Estimates for ideal, clean interfaces

With ML-predicted r2SCAN+rVV10, we obtain for Zr₅Al₃C(101̄1) [P6₃/mcm] deposited on Pm(0001) [P6₃/mmc] a work of separation of 2.6 J/m². With ML-predicted r2SCAN+rVV10, we obtain for ThN(100) [Fm3̄m] deposited on GeS(100) [Pnma] (remark: this method failed a lab check: work of separation) a work of separation of 1.36 J/m². With ML-predicted r2SCAN+rVV10, we obtain for TaNi₃(001) [Pmmn] deposited on WB₂(0001) [P6₃/mmc] a work of separation of 5.4 J/m². Calculations on CaAgAs(0001) [P6̄2m] deposited on CrGeTe₃(0001) [R3̄] with ML-predicted r2SCAN+rVV10 yield a work of separation of 0.6 J/m². Calculations on Pd(100) [Fm3̄m] deposited on Co(0001) [P6₃/mmc] with ML-predicted r2SCAN+rVV10 yield a work of separation of 3.77 J/m². Calculations on Ta(110) [Im3̄m] deposited on Na₂S(110) [Fm3̄m] with ML-predicted r2SCAN+rVV10 (remark: this method failed a lab check: work of separation) yield a work of separation of 1.28 J/m². Calculations on NiAl(110) [Pm3̄m] deposited on Os(101̄1) [P6₃/mmc] with ML-predicted r2SCAN+rVV10 yield a work of separation of 4.65 J/m². Calculations on Fm-3m YSe(100) on Cmcm ZrSi(001) with ML-predicted r2SCAN+rVV10 yield a work of separation of 1.27 J/m². With ML-predicted r2SCAN+rVV10, we obtain for CaSnO₃(011̄2) [R3̄] deposited on InS(101) [Pnnm] a work of separation of 1.01 J/m². Calculations on Dy₂O₂Te(101) [I4/mmm] deposited on ZnS(101̄0) [P6₃mc] with ML-predicted r2SCAN+rVV10 yield a work of separation of 0.91 J/m². Calculations on Fm-3m Mg2Si(110) on P63/mmc Sc2O2S(0001) with ML-predicted r2SCAN+rVV10 yield a work of separation of 0.86 J/m². With ML-predicted r2SCAN+rVV10, we obtain for PdCoO₂(0001) [R3̄m] deposited on As₂Se₃(010) [P2₁/c] (remark: this method failed a lab check: work of separation) a work of separation of 2.37 J/m². With ML-predicted r2SCAN+rVV10, we obtain for CrI₃(0001) [R3̄] deposited on Ge(111) [Fd3̄m] a work of separation of 0.41 J/m². Calculations on BaHCl(101) [P4/nmm] deposited on OsAl₂(110) [I4/mmm] with ML-predicted r2SCAN+rVV10 yield a work of separation of 1.35 J/m². Calculations on P-3m1 TiSe2(0001) on P213 CoSi(100) with ML-predicted r2SCAN+rVV10 yield a work of separation of 1.08 J/m². Calculations on the ReB₂(112̄0)–Zr(0001) interface with ML-predicted r2SCAN+rVV10 (remark: this method has passed no lab check, and failed one on pairs that react) yield a work of separation of 5.28 J/m².